Machine-learning estimates, not calculations

formula; space group; system; method; result
monoclinic ZrO2; P21/c, monoclinic; substitutional Si impurity at the Zr site neighboring a Fe interstitial (Si_Zr–Fe_i); ML-predicted HSE06 hybrid DFT; binding energy (positive if they attract) (Si_Zr(-1) + Fe_i(0) → Si_Zr–Fe_i(-1)) 1.02 eV
cubic Y2O3; Ia-3, cubic; substitutional C impurity at the O site neighboring a substitutional N impurity at the O site (C_O–N_O); ML-HSE06 hybrid DFT; binding energy (positive if they attract) (between neutral defects) 2.51 eV
zinc-blende GaAs; F-43m, cubic; As-on-Ga antisite neighboring a substitutional Na impurity at the Ga site (As_Ga–Na_Ga); ML-HSE06 hybrid DFT; binding energy (positive if they attract) (As_Ga(+1) + Na_Ga(-2) → As_Ga–Na_Ga(-1)) 0.73 eV
beta-Si3N4; -; substitutional Zn impurity at the Si site neighboring a substitutional Zr impurity at the Si site (Zn_Si–Zr_Si); ML-estimated HSE06 hybrid DFT; binding energy (positive if they attract) (Fermi level at the conduction band's bottom) -1.58 eV
anatase TiO2; I41/amd, tetragonal; substitutional Si impurity at the O site neighboring a C interstitial (Si_O–C_i); surrogate HSE06 hybrid DFT; binding energy (positive if they attract) (Fermi level at the host's own trapped hole's level) -4.6 eV
monoclinic HfO2; P21/c, monoclinic; substitutional As impurity at the Hf site neighboring a N interstitial (As_Hf–N_i); estimated HSE06 hybrid DFT; binding energy (positive if they attract) (Fermi level at the conduction band's bottom) -1.03 eV
zinc-blende ZnS; -; substitutional O impurity at the S site neighboring a F interstitial (O_S–F_i); estimated HSE06 hybrid DFT; binding energy (positive if they attract) (O_S(0) + F_i(-1) → O_S–F_i(-1)) 0.46 eV
wurtzite AlN; -; vacant N site neighboring a K interstitial (Va_N–K_i); ML-HSE06 hybrid DFT; binding energy (positive if they attract) (between neutral defects) 2.94 eV
quartz (SiO2); P3221, trigonal; substitutional Be impurity at the Si site neighboring a H interstitial (Be_Si–H_i); ML-estimated HSE06 hybrid DFT; binding energy (positive if they attract) (Be_Si(0) + H_i(+1) → Be_Si–H_i(+1)) 1.31 eV
wurtzite GaN; P63mc, hexagonal; substitutional Cl impurity at the N site neighboring a substitutional Fe impurity at the Ga site (Cl_N–Fe_Ga); ML-estimated HSE06 hybrid DFT; binding energy (positive if they attract) (Cl_N(+2) + Fe_Ga(-1) → Cl_N–Fe_Ga(+1)) 1.66 eV
alpha-Al2O3; R-3c; Cl on O's site next to Na on Al's site; ML-estimated HSE06 hybrid DFT; binding energy (positive if they attract) (Cl_O(+1) + Na_Al(+1) → Cl_O–Na_Al(+2)) 1.03 eV
4H-SiC; -; substitutional Ti impurity at the Si site neighboring a C self-interstitial (Ti_Si–C_i); ML-HSE06 hybrid DFT; binding energy (positive if they attract) (Ti_Si(0) + C_i(+2) → Ti_Si–C_i(+2)) 0.91 eV
C-type Sc2O3; -; substitutional F impurity at the O site neighboring a substitutional Ti impurity at the Sc site (F_O–Ti_Sc); ML-HSE06 hybrid DFT; binding energy (positive if they attract) (F_O(+1) + Ti_Sc(0) → F_O–Ti_Sc(+1)) 0.14 eV
MgO; Fm-3m; Li on Mg's site next to Zn on Mg's site; ML-predicted HSE06 hybrid DFT; binding energy (positive if they attract) (Li_Mg(0) + Zn_Mg(+1) → Li_Mg–Zn_Mg(+1)) 0.62 eV
sinoite (Si2N2O); -; substitutional Ca impurity at the Si site neighboring a Cr interstitial (Ca_Si–Cr_i); ML-predicted HSE06 hybrid DFT; binding energy (positive if they attract) (between neutral defects) 4.88 eV
ZnO; -; copper interstitial next to a substitutional potassium impurity at the zinc site; surrogate HSE06 hybrid DFT; binding energy (positive if they attract) (K_Zn(-1) + Cu_i(+2) → K_Zn–Cu_i(+1)) 1.27 eV